potassium hexafluorohafnate (K2HfF6) (P-62m) was studied in ML-HSE06 hybrid DFT, where its electronic part of the relative permittivity (εel) equals 2.16.

Within ML-r2SCAN meta-GGA, Mg5Te4W10S20 (P-31m) is found to have an ε_elec from r2SCAN of 9.5.

Within ML-HSE06, on the structure from r2SCAN, AgZrPS (P3m1) is found to have a high-frequency dielectric constant (HSE06) of 12.5.

Within ML-r2SCAN meta-GGA, Rb4Te2Se3S (P1) is found to have an ε_elec from r2SCAN of 5.70.

Ta6TiAl3S3O24 (Cm) was studied in ML-r2SCAN+U and HSE06, where its electronic part of the relative permittivity (εel) equals 3.93.

Zn2P2S6 (C2/m) was studied in ML-r2SCAN and r2SCAN+rVV10, where its electronic part of the relative permittivity (εel) equals 6.09.

C13H14I2AgAs2 (Imm2) was studied in ML-r2SCAN+rVV10 and HSE06, where its electronic part of the relative permittivity (εel) equals 3.62.

Within ML-HSE06 hybrid DFT, VO2F·H2O (Pc) is found to have an electronic part of the relative permittivity (εel) of 3.40.